Ba2ZrS4(001)/Sr2Si(100) heterojunction / ML-r2SCAN+rVV10 with HSE06 band edges / conduction band offset ΔE_c (positive if lower in the substrate): -1.34 eV